Please note that all values here are machine-learned estimates of the indicated method's results, not actual calculations or measurements. Some random noise has been added.

The defect-pair binding energy that estimated HSE06 assigns to a complex of Ru on the Mo sublattice and H on the S sublattice at nearest-neighbour separation in bulk 2H-MoS2 (remark: all defects neutral) is 0.8 eV.
The estimated HSE06 result for the binding energy (neutral pair relative to its separate neutral parts, positive if bound) of the 1NN complex of the P_O substitutional defect with the Pt interstitial in ZrO2 (P21/c) is 3.76 eV.
Estimated HSE06 predicts the neutral complex binding energy for the Be_Al substitutional defect adjacent to the Mo-on-La substitution in rhombohedral LaAlO3 to be about 1.3 eV.
If estimated HSE06 is used for a single Mo interstitial with the As_O substitutional defect as its nearest neighbour in bixbyite In2O3, the resulting pair binding strength (energy by which the neutral pair lies below its separate neutral constituents) is about 1.7 eV.
The estimated HSE06 prediction for the pair stabilization energy (energy saved by combining two neutral defects into a neutral complex) of a defect pair in quartz-type GeO2 with an extra C atom between lattice sites next to H at an interstitial site is 3.1 eV.
The estimated HSE06 data give the pair stabilization energy (energy saved by combining two neutral defects into a neutral complex) for polar orthorhombic HfO2 with one Zr atom in an interstitial position sitting right next to an extra Nb atom between lattice sites as 0.80 eV.
Estimated HSE06 predicts the defect binding energy (pair and separate parts all uncharged, positive means bound) for Sb substituting for Mo and the Be-on-Mo substitution in adjacent positions in the bulk 2H-MoS2 lattice to be about 0.8 eV.
Method: estimated HSE06; property: complex binding energy (sum of the two neutral formation energies minus that of the neutral pair); structure: a defect pair in bulk 2H-WS2 with H substituting for S next to Co at an interstitial site; value: 0.59 eV.
For the pair binding strength (energy by which the neutral pair lies below its separate neutral constituents) of the H-on-O substitution and the Cu_i defect on neighbouring sites in SiO2 (P3221), estimated HSE06 yields 2.7 eV.
Estimated HSE06 puts the pair binding energy (neutral charge states, negative if unbound) for Mn occupying one Hf site and Br on the O sublattice side by side in polar orthorhombic HfO2 at 5.55 eV.
The estimated HSE06 number for the defect-pair binding energy (all species neutral, positive for attraction) of the O interstitial paired with an extra Cr atom between lattice sites at nearest-neighbour distance in GaP (F-43m) is 1.2 eV.
This section concerns monolayer WSe2 containing a single Bi atom replacing Se and an added Nb atom on top of the layer as nearest neighbours, whose pair binding strength (energy by which the neutral pair lies below its separate neutral constituents) in estimated HSE06 is 1.03 eV.
For reference, the estimated HSE06 defect-pair binding energy for a vacant P site in the first coordination shell of an interstitial N atom in zinc-blende GaP (remark: all defects neutral) is 4.8 eV.
Evaluating the neutral-state binding energy for the nearest-neighbour pair of the Pd_W substitutional defect and an empty W lattice site in monolayer WS2 with estimated HSE06 gives 0.8 eV.
For reference, the estimated HSE06 neutral-pair binding energy for a complex of a single Pt atom replacing B and Sb occupying one N site at nearest-neighbour separation in cubic BN is 1.0 eV.
For reference, the estimated HSE06 neutral-pair binding energy (positive when the pair is more stable than its separate neutral parts) for the nearest-neighbour configuration of Mn at a site normally held by W and a vacancy on the W sublattice in WSe2 (P63/mmc) is 0.5 eV.
